Output of a DFT surrogate for materials that may not exist:

Within ML-r2SCAN+rVV10, Cmcm NiB(110) on Pm-3m CoAl(110) (remark: this method failed a lab check) is found to have a work of separation of 3.63 J/m2.

Within ML-r2SCAN+rVV10, I4/mmm K2MgH4(001) on Fm-3m SrF2(110) (remark: this method failed a lab check) is found to have a work of separation of 0.45 J/m2.

Within ML-r2SCAN+rVV10, tetragonal In(110)/rhombohedral MnTiO3(01-12) (remark: this method failed a lab check) is found to have a work of separation of 0.69 J/m2.

Within ML-r2SCAN+rVV10, cubic CaO(100)/cubic BN(100) (remark: this method failed a lab check) is found to have a work of separation of 1.90 J/m2.

Within ML-r2SCAN+rVV10, cubic InSb(110)/cubic RbI(100) (remark: this method failed a lab check) is found to have a work of separation of 0.18 J/m2.

Within ML-r2SCAN+rVV10, cubic ErNiSb(110)/cubic SrS(100), coincidence cell 2 (remark: this method failed a lab check) is found to have a work of separation of 0.81 J/m2.

Within ML-r2SCAN+rVV10, hexagonal ZrB2(10-11)/orthorhombic Te2SO7(010) (remark: this method failed a lab check) is found to have a work of separation of 0.77 J/m2.

Within ML-r2SCAN+rVV10, tetragonal WSi2(001)/orthorhombic BiGaO3(001), coincidence cell 2 (remark: this method failed a lab check) is found to have a work of separation of 1.79 J/m2.

tetragonal Ca4Sb2O(001)/tetragonal Ba2ZrS4(001) was studied in ML-r2SCAN+rVV10 (remark: this method failed a lab check), where its work of separation equals 0.68 J/m2.

trigonal SrMg2As2(0001)/cubic Al(111) was studied in ML-r2SCAN+rVV10 (remark: this method failed a lab check), where its work of separation equals 1.01 J/m2.

hexagonal YGa2(11-20)/monoclinic As2Te3(100) was studied in ML-r2SCAN+rVV10 (remark: this method failed a lab check), where its work of separation equals 1.13 J/m2.

hexagonal ZnO(11-20)/rhombohedral SrCN2(11-20) was studied in ML-r2SCAN+rVV10 (remark: this method failed a lab check), where its work of separation equals 0.98 J/m2.